crystal & space group & functional & remark & result \\
\hline
Ca$_4$CuPd$_3$ & P6/mmm, No. 191 & ML-r2SCAN & - & longitudinal acoustic velocity 4.08 km/s \\
Cs$_3$CrTe$_2$S$_2$ & Fmm2, No. 42 & ML-r2SCAN+rVV10 & - & spin polarization at E$_F$ 99 % \\
Mn15Fe4Co6Bi10 & P4/mmm & ML-r2SCAN & - & ρ × λ (worst axis) 55 ×10⁻¹⁶ Ω m² \\
BiRhO$_3$ & R-3c, No. 167 & ML-r2SCAN+U & - & m$_e$*[001] 1.19 m₀ \\
PbMoF6 & C2/m & ML-r2SCAN+U and HSE06 & - & vibrational frequency with the highest IR intensity 546 cm-1 \\
K3BeI5 & I41/a & ML-r2SCAN & - & m$_e$*[001] 0.44 m₀ \\
Au$_3$Ga$_2$ & Fdd2, No. 43 & ML-r2SCAN & - & plasmonic FOM (−Re ε/Im ε) at 633 nm 0.71 \\
amorphous As70Ta30 oxynitride with 18% N & - & ML-r2SCAN+rVV10 & a learned potential made the glass & mean bond length ⟨d⟩ 1.939 angstrom \\